Estimated by a model fitted to DFT

With ML-estimated r2SCAN+rVV10, we obtain for the TiSi(210)/Al(100) interface a work of separation of 2.27 J/m².